Estimates for ideal, clean interfaces

Within ML-r2SCAN+rVV10, hexagonal SrP (10-10) with a cubic Ca (100) overlayer (remark: this method failed a lab check: work of separation) is found to have a work of separation of 1.2 J/m². Within ML-r2SCAN+rVV10, orthorhombic Ir₃Si₄ (100) with a hexagonal YSi₂ (10-11) overlayer is found to have a work of separation of 2.3 J/m².